Estimates for ideal, clean interfaces

1. hexagonal Ru(10-10) grown on triclinic Ca₂V₂O₇(001): ML-estimated r2SCAN+rVV10 (remark: this method failed a lab check: work of separation) work of separation 1.4 J m⁻²
2. tetragonal TaO₂(100) grown on monoclinic Ni₃Sn₄(001): ML-estimated r2SCAN+rVV10 work of separation 0.78 J m⁻²
3. cubic YbHg(110) grown on hexagonal Ru(10-10): ML-estimated r2SCAN+rVV10 work of separation 3.22 J m⁻²
4. fcc Cu(110) grown on orthorhombic Pb₂OClF(001): ML-estimated r2SCAN+rVV10 (remark: this method failed a lab check: work of separation) work of separation 0.78 J m⁻²
5. Zr(0001) coating on MgO(110): ML-estimated r2SCAN+rVV10 (remark: this method failed a lab check: a work of adhesion's change between two substrates) work of separation 2.47 J m⁻²
6. perovskite LaLuO₃(001) grown on orthorhombic Pb₂OClF(010): ML-estimated r2SCAN+rVV10 work of separation 0.72 J m⁻²
7. tetragonal Mo₅Si₃(110) grown on C40 TaGe₂(0001): ML-estimated r2SCAN+rVV10 work of separation 3.78 J m⁻²
8. C2/c Cu6Sn5(100) on R-3m BaGeF6(01-12): ML-estimated r2SCAN+rVV10 (remark: this method failed a lab check: work of separation) work of separation 0.46 J m⁻²
9. tetragonal Ta₂Se(001) grown on pyrochlore Bi₂Ru₂O₇(100): ML-estimated r2SCAN+rVV10 work of separation 0.58 J m⁻²
10. cubic AuZn(100) grown on hexagonal BN(0001): ML-estimated r2SCAN+rVV10 (remark: this method failed a lab check: work of separation) work of separation 0.46 J m⁻²
11. cubic La(110) grown on 1T'-MoTe₂(001): ML-estimated r2SCAN+rVV10 work of separation 1.63 J m⁻²
12. hexagonal Pt₂Ge(10-10) grown on hexagonal V₂AlC(0001): ML-estimated r2SCAN+rVV10 work of separation 4.94 J m⁻²
13. Sb(0001) coating on NiGe(111): ML-estimated r2SCAN+rVV10 (remark: this method has passed no lab check, and failed one on pairs that react) work of separation 0.85 J m⁻²
14. Pnnm Ti2Se(100) on P42/mnm MoO2(001): ML-estimated r2SCAN+rVV10 work of separation 3.24 J m⁻²
15. P4/mmm NbIr(100) on C2/m As2Te3(201): ML-estimated r2SCAN+rVV10 (remark: this method failed a lab check: work of separation) work of separation 2.93 J m⁻²
16. tetragonal Ni₂B(110) grown on monoclinic CuNbO₃(110): ML-estimated r2SCAN+rVV10 (remark: this method failed a lab check: work of separation) work of separation 1.66 J m⁻²